Estimated by a model fitted to DFT

crystal & space group & case & theory & result \\
\hline
zinc-blende GaAs & - & C_As–V_As pair in charge state 0 & ML-r2SCAN & long-range migration barrier 2.57 eV \\
Si & Fd-3m & diffusing Ta interstitials [+2], diamond-cubic & ML-estimated HSE06 & long-range migration barrier 2.15 eV \\
Ga2O3 & - & Sb atom at an interstitial site carrying total charge +1, β-phase & ML-HSE06 & migration barrier 0.51 eV \\
In2O3 & Ia-3 & interstitial Sn diffusion, bixbyite, charge +2 & ML-estimated r2SCAN & migration barrier 1.42 eV \\